Estimates for ideal, clean interfaces

{"compound": "film of hexagonal AuSn(0001) on cubic Si(100)", "method": "ML-r2SCAN+rVV10", "remark": "this method failed a lab check: work of separation", "work of separation per unit area [J/m²]": 2.31}
{"compound": "Be(0001) on LaScO3(100) (orthorhombic perovskite structure)", "method": "ML-r2SCAN+rVV10", "remark": "this method failed a lab check: a work of adhesion's change between two substrates", "interface separation energy [J/m²]": 1.36}
{"compound": "film of hexagonal LiPd(10-10) on rhombohedral CuInO2(11-20)", "method": "ML-r2SCAN+rVV10", "remark": "this method failed a lab check: work of separation", "work of separation per unit area [J/m²]": 1.94}
{"compound": "Pnnm CuSe2(001) on P63/mmc Ti2AlN(0001)", "method": "ML-r2SCAN+rVV10", "work of separation per unit area [J/m²]": 4.25}